Pd<sub>2</sub>Ge/Ge(111) interface by ML-r²SCAN with HSE06 band edges (remark: this method failed a lab check) -> barrier height Φ<sub>Bn</sub> 0.64 eV
V<sub>3</sub>Sn/GaAs(100) interface by ML-r²SCAN with HSE06 band edges (remark: this method failed a lab check) -> barrier height Φ<sub>Bn</sub> 0.69 eV
Zr<sub>2</sub>Cu/diamond(110) interface by ML-r²SCAN with HSE06 band edges (remark: this method failed a lab check) -> barrier height Φ<sub>Bn</sub> 4.36 eV
IrGa/Si(110) interface, with segregated In by ML-r²SCAN with HSE06 band edges (remark: this method failed a lab check) -> barrier height Φ<sub>Bn</sub> 0.64 eV
Ni<sub>3</sub>Si/InGaAs<sub>2</sub>(110) interface by ML-r²SCAN with HSE06 band edges (remark: this method failed a lab check) -> barrier height Φ<sub>Bn</sub> -0.13 eV
Pt<sub>3</sub>Te<sub>4</sub>/c-BN(001) interface by ML-r²SCAN with HSE06 band edges (remark: this method failed a lab check) -> barrier height Φ<sub>Bn</sub> 3.37 eV
TaS2 on AlGaN2(10-10) by ML-r²SCAN with HSE06 band edges (remark: this method failed a lab check) -> barrier height Φ<sub>Bn</sub> 1.89 eV
Mo3Si on AlN(000-1) by ML-r²SCAN with HSE06 band edges (remark: this method failed a lab check) -> barrier height Φ<sub>Bn</sub> 2.36 eV
ZrTe<sub>3</sub>/AlGaN<sub>2</sub>(0001) interface by ML-r²SCAN with HSE06 band edges (remark: this method failed a lab check) -> barrier height Φ<sub>Bn</sub> 1.08 eV
Ti<sub>2</sub>Pd<sub>3</sub>/AlGaN<sub>2</sub>(0001) interface by ML-r²SCAN with HSE06 band edges (remark: this method failed a lab check) -> barrier height Φ<sub>Bn</sub> 1.29 eV
CuAl/c-BN(001) interface by ML-r²SCAN with HSE06 band edges (remark: this method failed a lab check) -> barrier height Φ<sub>Bn</sub> 2.92 eV
HfB<sub>2</sub>/GaN(10-10) interface by ML-r²SCAN with HSE06 band edges (remark: this method failed a lab check) -> barrier height Φ<sub>Bn</sub> 0.77 eV